Rough figures, taken from calculations and perturbed at random

HfSiO4, C(O) diffusing via V(O) [0], zircon-type by approximate r2SCAN (remark: In r2SCAN a form with the empty site further from the guest, or the host further rearranged, lies up to 0.8 eV below the lowest compact form) → hopping barrier for long-range diffusion (along [1 0 0]) 2.02 eV
fcc Au, Mg(Au) diffusing via V(Au) by approximate r2SCAN → migration barrier (in all three dimensions) 0.24 eV
BN in F-43m, Ge interstitial in charge state +2, zinc-blende by approximate HSE06 → migration barrier (in all three dimensions) 4.81 eV
Si, Se(Si) diffusing via V(Si) [+1], diamond-cubic, unpaired electrons: 1 by approximate r2SCAN (remark: The lowest form's or the saddle's largest moves, in the smaller cell and then in HSE06, add up to over 0.8 Å, so HSE06's value is less sure) → migration enthalpy (in all three dimensions) 2.36 eV
TiO2 in I41/amd, C(i) in charge state +4, anatase by approximate HSE06 → energy barrier for diffusion (excluding formation) (in all three dimensions) 1.1 eV
Rh in Fm-3m, Ta_Rh-V_Rh pair, fcc by approximate r2SCAN → hopping barrier for long-range diffusion (in all three dimensions) 1.83 eV
Sc2O3 in Ia-3, +5 state of diffusing P interstitials, bixbyite by approximate HSE06 (remark: r2SCAN's barrier changed by -0.66 eV from the smaller supercell to the larger, so it may not be converged in the cell's size) → migration barrier (in all three dimensions) 2.69 eV
In2O3, S on the O site paired with a O vacancy carrying total charge +2, bixbyite by approximate r2SCAN → migration barrier (in all three dimensions) 2.33 eV
rhombohedral LaAlO3, Cu interstitial, q = +2, unpaired electrons: 1 by approximate r2SCAN → energy barrier for diffusion (excluding formation) (in all three dimensions) 1.53 eV
YOF in R-3m, interstitial La diffusion, rhombohedral, charge +3 by approximate r2SCAN (remark: In r2SCAN the search met a form with two or more host atoms on other elements' sites, 3.7 eV under the path's top) → hopping barrier for long-range diffusion (within the (0 0 1) plane) 3.63 eV
GaN, interstitial Sn atoms in the +4 charge state, wurtzite by approximate r2SCAN (remark: In r2SCAN a form with the displaced host atom further from the guest, or the host further rearranged, lies up to 0.5 eV below the lowest compact form) → migration barrier (within the (0 0 1) plane) 1.88 eV
MoS2 in P63/mmc, migration of interstitial N, bulk 2H, charge -1 by approximate HSE06 → migration energy (within the (0 0 1) plane) 2.9 eV
MgO in Fm-3m, C interstitial carrying total charge +4, rock-salt by approximate r2SCAN → migration barrier (in all three dimensions) 2.83 eV
InGaAs2 in P-4m2, interstitial Cu atoms in the +1 charge state, ordered zinc-blende by approximate r2SCAN (remark: The lowest form's or the saddle's largest moves, in the smaller cell and then in HSE06, add up to over 0.8 Å, so HSE06's value is less sure) → hopping barrier for long-range diffusion (within the (0 0 1) plane) 0.59 eV
GaAs in F-43m, 0 state of interstitially diffusing Ru, zinc-blende, unpaired electrons: 2 by approximate HSE06 (remark: The search reached its limit of time before it had tried every likely hop, so a lower path is likelier than usual) → migration energy (in all three dimensions) 1.11 eV
ZnS, 0 state of Si on Zn moving with a neighbouring V_Zn, zinc-blende by approximate r2SCAN → migration barrier (in all three dimensions) 2.47 eV
CaF2, Ta on interstitial sites, q = +2, fluorite-type, unpaired electrons: 1 by approximate HSE06 → migration barrier (in all three dimensions) 2.82 eV
ZnSe in F-43m, 0 state of the interstitial Ge atom, zinc-blende by approximate r2SCAN → rate-limiting migration barrier (in all three dimensions) 0.84 eV
rutile SnO2, mobile interstitial Ru in the +2 charge state by approximate HSE06 (remark: At the highest saddle the closed shell isn't the lowest electronic state; If the spin changes on the way, to 2 unpaired electrons, the barrier in r2SCAN could be as low as 1.88 eV) → migration barrier (in all three dimensions) 2.91 eV
HfZrO4 in Pc, Cr atom at an interstitial site carrying total charge +3, ordered ferroelectric, unpaired electrons: 3 by approximate r2SCAN → migration barrier (along [1 0 0]) 3.51 eV
SnO in P4/nmm, interstitial Ta diffusion, tetragonal, charge +2, unpaired electrons: 1 by approximate r2SCAN (remark: r2SCAN's barrier changed by +0.33 eV from the smaller supercell to the larger, so it may not be converged in the cell's size; In r2SCAN a form with the displaced host atom further from the guest, or the host further rearranged, lies up to 0.5 eV below the lowest compact form) → migration barrier (within the (0 0 1) plane) 2.19 eV
zinc-blende GaP, interstitial Hf atom carrying total charge +4 by approximate r2SCAN → activation energy for migration (in all three dimensions) 2.36 eV
GeO2, Cl_int carrying total charge -1, rutile by approximate HSE06 (remark: In r2SCAN a form with the displaced host atom further from the guest, or the host further rearranged, lies up to 0.3 eV below the lowest compact form) → migration enthalpy (along [0 0 1]) 0.02 eV
Al2O3, interstitial F atoms in charge state -1, θ-phase by approximate HSE06 → migration barrier (along [0 1 0]) 0.33 eV